Surrogate-model predictions

Formula	Functional	Remark	Work of separation per unit area [J/m²]
Immm Nb3B4(001) on I4/mcm V5Si3(110)	estimated r2SCAN+rVV10	-	5.3
cubic TbHg(100)/cubic TmMg(100) interface	estimated r2SCAN+rVV10	-	3
4H SiC(0001)B/trigonal SrMg2N2(0001) interface	estimated r2SCAN+rVV10	-	2.8
cubic ScAl3(110)/cubic AlAs(100) interface	estimated r2SCAN+rVV10	this method failed a lab check: work of separation	2
TaN(10-11) [P-6m2]/cubic HoTe(100) interface	estimated r2SCAN+rVV10	-	2.3
orthorhombic FeAl6(100)/tetragonal CoPt(100) interface	estimated r2SCAN+rVV10	-	4.4
body-centered cubic Li(111)/hexagonal Tm(0001) interface	estimated r2SCAN+rVV10	-	1.5
tetragonal Hf5Te4(110)/orthorhombic Mg2SiO4(100) interface	estimated r2SCAN+rVV10	this method failed a lab check: work of separation	0.7
body-centered cubic Ta(110)/trigonal ZrSe2(0001) interface	estimated r2SCAN+rVV10	this method failed a lab check: work of separation	1.9
tetragonal Rb2HgO2(001)/monoclinic Gd3BiO3(20-1) interface	estimated r2SCAN+rVV10	-	1.2
I-4 Ni3P(101) on P6/mmm HfB2(10-11)	estimated r2SCAN+rVV10	-	3.9
P-Ti3AlC(110)/tetragonal FePt(101) interface	estimated r2SCAN+rVV10	-	4.1